Compound	Space group	System	Functional	Remark	Result
Ta9PO25	I-4	neutral O vacancy, O-rich	ML-r2SCAN	-	E_f 4.4 eV
Al2O3 with a Bi3Fe overlayer	-	-	ML-r2SCAN	a learned potential made the glass; this method failed a lab check	EWF 4.3 eV
CsCl-type PrCd(110)/cubic PbSe(111)	-	-	ML-r2SCAN+rVV10	this method failed a lab check	W_sep 1.6 J/m²
tetragonal ZnGa2Se4(100)/tetragonal AgYTe2(001) stack	-	-	ML-r2SCAN+rVV10 with HSE06 band edges	-	valence-band edge of ZnGa2Se4 above that of AgYTe2 -1.5 eV
Ta2TiGe6	I4/mmm	-	ML-r2SCAN	-	bulk modulus K 150 GPa
MnCu6Pt	Fm-3m	-	ML-r2SCAN	-	plasma energy 4.8 eV
Pb2O(OH)I	C2/m, monoclinic	one iodine and one hydrogen atom with their lattice sites swapped, charge: 0	ML-r2SCAN	-	energy cost of swapping two nearby atoms 3.5 eV
Rb2AlF5 (rubidium pentafluoroaluminate)	P4/mmm, tetragonal	-	ML-r2SCAN	-	electron effective mass 0.6 m₀
TiCuGaGe (titanium copper gallium germanide)	P63/mmc, hexagonal	-	ML-r2SCAN	-	plasma energy 4.0 eV
YAs deposited on SiGe(110)	-	-	ML-r2SCAN with HSE06 band edges	this method failed a lab check	E_c − E_F at the interface 0.7 eV
CdSeS (S fraction 0.25)/GaAsSb (Sb fraction 0.875) interface on InP(001)	-	-	ML-HSE06 + SOC	this method failed a lab check	valence-band edge of CdSe0.75S0.25 above that of GaAs0.125Sb0.875 -1.6 eV
Cd4Ge3Te4SO3	P1	(001) surface	ML-r2SCAN	-	IP 5.2 eV
Li9SmTe6	Pmn21	-	ML-r2SCAN+rVV10	-	rigidity modulus 15 GPa
CdBi6V4O20	P-1	Li on Cd's site, in the growth that favours it most	ML-r2SCAN with HSE06 band edges	further charges may be stable	formation energy (E_F = E_g/2) 0.0 eV
cubic FeSi(100)/cubic SrTiO3(100) stack, lattice match 2	-	-	ML-r2SCAN+rVV10 with HSE06 band edges	-	valence-band edge of FeSi above that of SrTiO3 2.1 eV
In5C3	P-3m1	-	ML-r2SCAN	-	plasma energy 5.2 eV
CrNbO4 (chromium niobate)	I41/a, tetragonal	-	ML-HSE06	-	ΔE_f -2.6 eV atom⁻¹
V2AlC on BP(001)	-	-	ML-r2SCAN with HSE06 band edges	this method failed a lab check	E_c − E_F at the interface 1.0 eV
Ba3TiO5	I4/mmm	-	ML-r2SCAN	-	average linear thermal expansion coefficient at room temperature 14 ppm/K
Ba-Zn-Pt compound Ba5Zn2Pt	I4/mcm, tetragonal	-	ML-r2SCAN	-	plasma energy 1.8 eV
Y3HgS2 (yttrium mercury sulfide)	P4/mmm, tetragonal	-	ML-r2SCAN+rVV10	-	plasma energy 3.7 eV
In3ScO6 (indium scandium oxide)	P-1, triclinic	V_O defect	ML-DD-RSH-CAM	further charges may be stable	(-/0) acceptor level above the valence band 4.7 eV
Li6SO6	R-3	-	ML-r2SCAN	-	hole effective mass m_h* 5 m₀
Mg2SeS	P3m1	interstitial H, in the growth that favours it most	ML-r2SCAN with HSE06 band edges	further charges may be stable	formation energy (E_F = E_g/2) 1.9 eV
single-layer MoSi2N4 in contact with NbN(100)	-	-	ML-r2SCAN+rVV10	-	work per unit area to rigidly separate the interface 0.7 J/m²
TlCrF4 (thallium chromium fluoride)	P21/c, monoclinic	-	ML-r2SCAN+U	-	estimated bandgap energy 3.1 eV
single-layer SnO in contact with PtTe	-	-	ML-r2SCAN+rVV10 with HSE06 band edges	this method failed a lab check	E_c − E_F at the interface 2.4 eV
CsCl-type PrHg(111) contact on monoclinic La2Si2O7(011)	-	-	ML-r2SCAN+rVV10 with HSE06 band edges	this method failed a lab check; 4f levels left out	E_c − E_F at the interface 1.9 eV
Cs4Cd5PdS8	C2	Cs vacancy	ML-HSE06	further charges may be stable	(-/0) acceptor level above the valence band 0.4 eV
a-Ta0.66La0.19Hf0.15Ox	-	-	ML-r2SCAN+rVV10	a learned potential made the glass	formation energy per atom (E_form) -3.3 eV atom⁻¹
Mo2C(111) (ζ-Fe2N type) covered by Rh(001)	-	-	ML-r2SCAN+rVV10	this method failed a lab check	W_sep 4.6 J/m²
Pm-3m BaSnO3(110) on R-3m Bi2Se3(0001)	-	-	ML-r2SCAN+rVV10	this method failed a lab check	W_sep 0.4 J/m²